# ML estimates for known or invented materials (not calculations)

- NiPd2Pt6 (C2/m): ML-r2SCAN room-temperature resistivity 16 μΩ·cm
- Al3Pb on a-ZrO2: ML-r2SCAN (remark: a learned potential made the glass; this method failed a lab check) Φm,eff 3.7 eV
- CoFe3Zr2Si4 (No. 107): ML-r2SCAN intraband plasma frequency 3.0 eV
- P4/mbm Nb3Si2(100) on R-3m Ba3As2O8(01-15): ML-r2SCAN+rVV10 (remark: this method failed a lab check) ideal work of separation 1.7 J/m²
- silicon diselenide (No. 72), In substitutional on Si: ML-HSE06 (remark: further charges may be stable) trap level Et − Ev (−1/0) 0.6 eV
- GaAuZn2Se4 (No. 121), Zn vacancy defect, at the defect's most favorable μ limit: ML-r2SCAN with HSE06 band edges (remark: further charges may be stable) ΔHf (EF = E_VBM + Eg/2) 0.6 eV
- PSbO5 (Pnma), (201) surface: ML-r2SCAN surface energy σ 1.0 J/m²
- glassy Si0.86Mg0.14O1.671N0.126: an ML model of a learned potential mass density (ρ) 2.4 g/cm3
- Hg3Cs2H9F17 (No. 4): ML-r2SCAN predicted energy band gap 3.1 eV
- germanium selenide (No. 62), temperature: 300: ML-r2SCAN+D3 κL (avg., isotopically pure, 300 K, r2SCAN-BTE) 4 W m-1 K-1
- Hf2Sc4YCsN8 (No. 166): ML-r2SCAN, quasi-harmonic to first order direction-averaged linear expansion coefficient αL(300 K) computed with the r2SCAN functional 9 ×10⁻⁶ K⁻¹
- melt-quenched amorphous Ni71W29: ML-r2SCAN (remark: a learned potential made the glass; the modulus is about 15% above a fully relaxed glass's) Young's modulus 166 GPa
- glassy 40.8Al2O3-46.2SiO2-13.1P2O5 (mol%): ML-r2SCAN+rVV10 (remark: a learned potential made the glass) mass density (ρ) 2.6 g/cm3
- tetragonal TeO2(100) grown on hexagonal Ca5P3O12F(11-20): ML-r2SCAN+rVV10 with HSE06 band edges VBM of TeO2 relative to Ca5P3O12F 0.9 eV
- HfLi5SbS2O6 (No. 25): ML-r2SCAN E_f -2.1 eV/atom
- LaScO3/LaxBi1−xScO3 (x = 0.5) heterostructure on KNbO3(001): an ML model of a dielectric-dependent hybrid+SOC (remark: this method failed a lab check) VBM of LaScO3 relative to La0.5Bi0.5ScO3 -0.9 eV